Approximate values from a learned model for known or invented materials (not calculations).

We ran ML-r²SCAN+rVV10 on monolayer ZrS$_{3}$ contacted by Ga(010) and found that its unrelaxed work of adhesion is 0.9 J/m².
We ran ML-r2SCAN meta-GGA on TaSn$_{2}$GeRu$_{3}$Rh (space group No. 6) and found that its bulk modulus B$_{0}$ is 196 GPa.
When the (010) surface of In$_{2}$AlAs$_{3}$ (space group No. 31) is calculated with ML-RPBE, the H adsorption energy (RPBE) is 0.6 eV.
When the C–Nb exchange defect in Nb$_{6}$NiC$_{4}$ (space group No. 63) (charge: 0) is calculated with ML-r2SCAN meta-GGA, the energy cost of swapping two nearby atoms is 10.6 eV.